Cs₅InAg₂As₇Se₁₈O₅ (P2₁/c); ML-r2SCAN+rVV10; cohesive energy per atom 3.28 eV/atom
Hf₃O₂S₄ (Pnnm); ML-r2SCAN shifted to the HSE06 gap; energy at which direct absorption first reaches 10 per micrometre 3.26 eV
Ni2SrGaO (P4/mmm); ML-r2SCAN+rVV10 (remark: probably metallic, and in good metals electrons carry most of the heat); κL,min 0.97 W/(m K)
silicon-arsenic-tellurium-selenium glass (19 at.% Si, 21 at.% As, 8 at.% Te and 52 at.% Se); ML-r2SCAN+rVV10 (remark: a learned potential made the glass); mean coordination number 2.6
Sr₂Ti₆Ge₆Mo₃Au₅ (R3); ML-r²SCAN; interband contribution to ε2 at 0.5 eV 31.5
Li2Ti3O7 (Pbcm); ML-r²SCAN; C12 83 GPa
Y₃Ga₅ZrO₁₄ (P321); ML-r²SCAN; longitudinal speed of sound 5.98 km s⁻¹
Ni₂F₇ (P4/nnc); ML-r2SCAN+U+rVV10; largest on-site spin moment (sphere-integrated) 1.34 Bohr magnetons